Predictions of a model fitted to DFT for possibly hypothetical materials (not calculations).

Ba2Ge6O13 (C2/m, #12), neutral vacancy on the oxygen sublattice (V_O), under oxygen-rich conditions; ML-r2SCAN+U; formation energy E_f: 3.33 eV
NaAl2CuB4S10 (Pc, #7), neutral vacancy on the sodium sublattice (V_Na), under sodium-rich conditions; ML-r2SCAN+rVV10; formation energy E_f: 2.93 eV
NaLaTiO4 (P4/nmm, #129), neutral vacancy on the oxygen sublattice (V_O), under oxygen-rich conditions; ML-r2SCAN meta-GGA; formation energy E_f: 5.60 eV
Cu2MgSiGa4 (Pmn21, #31), neutral vacancy on the gallium sublattice (V_Ga), under gallium-rich conditions; ML-HSE06 hybrid DFT; formation energy E_f: 0.63 eV
MgGa2S4 (Cccm, #66), neutral vacancy on the gallium sublattice (V_Ga), under gallium-rich conditions; ML-r2SCAN meta-GGA; formation energy E_f: 4.79 eV
SmTiIn (P4/nmm, #129), neutral vacancy on the titanium sublattice (V_Ti), under titanium-rich conditions; ML-r2SCAN meta-GGA; formation energy E_f: 1.69 eV
Re2CN3 (P2, #3), neutral vacancy on the nitrogen sublattice (V_N), under nitrogen-rich conditions; ML-r2SCAN meta-GGA; formation energy E_f: 1.95 eV
CsNi3Ge3 (P-3m1), neutral Ge vacancy, Ge-rich; ML-r2SCAN meta-GGA; formation energy E_f: 1.92 eV
Ba5V5O14 (Cm, #8), neutral vacancy on the barium sublattice (v_Ba), under barium-rich conditions; ML-r2SCAN meta-GGA; formation energy E_f: 3.96 eV
LaPd2Ge2 (I4/mmm, #139), neutral vacancy on the lanthanum sublattice (V_La), under lanthanum-rich conditions; ML-r2SCAN meta-GGA; formation energy E_f: 4.69 eV
ordered PbTi0.8Zr0.2O3 (R-3, #148), neutral vacancy on the oxygen sublattice (V_O), under oxygen-rich conditions; ML-r2SCAN meta-GGA; formation energy E_f: 5.13 eV
CuY3O6 (R-3, #148), neutral vacancy on the oxygen sublattice (V_O), under oxygen-rich conditions; ML-r2SCAN meta-GGA; formation energy E_f: 2.30 eV
MgMnFe2O5 (P-1), neutral O vacancy, O-rich; ML-r2SCAN+U; formation energy E_f: 4.30 eV
NaYV2O6 (Pmc21, #26), neutral vacancy on the yttrium sublattice (v_Y), under yttrium-rich conditions; ML-r2SCAN meta-GGA; formation energy E_f: 7.49 eV
Rh3IrGe4 (Pm), neutral Ge vacancy, Ge-rich; ML-r2SCAN meta-GGA; formation energy E_f: 2.40 eV
TeSe4O14 (P21/c), neutral O vacancy, O-rich; ML-r2SCAN+rVV10; formation energy E_f: 0.61 eV